Estimates, from a fitted model

Columns: ML-estimated high-frequency dielectric constant; ML-estimated low-frequency dielectric constant
double perovskite La2MnZnO6 = 5.4 23.9
FePd2Br10 = 5.9 6.4
Al0.64In0.078La0.052Ga0.23N = 4.69 11.3
Gd2AsClO4 = 4.04 12.9
PdOs4As12 = 17.3 24.6
LaMnAsS = 9.2 18.5
SrEr3Br11 = 3.47 7.6
TiLi8Se6 = 4.99 12.2